According to ML-r2SCAN+rVV10, thallium lanthanum silver sulfide (TlLa2AgS4) (Cmcm) has an E_form of -1.7 eV atom⁻¹. According to ML-r2SCAN+rVV10, CsICl2(01-12) (R-3m) covered by BeO(10-10) (P63mc) (remark: this method failed a lab check) has a work per unit area to separate the interface into two free surfaces of 0.3 J/m². At the ML-r2SCAN level, Bi3Pt on a-HfSiO4, with 2 O/nm² at the interface (remark: a learned potential made the glass) shows an unrelaxed work of separation of 0.8 J/m². At the ML-r2SCAN+U level, the (100) surface of CaMo3O10 (I222) shows an E_surf of 0.4 J/m².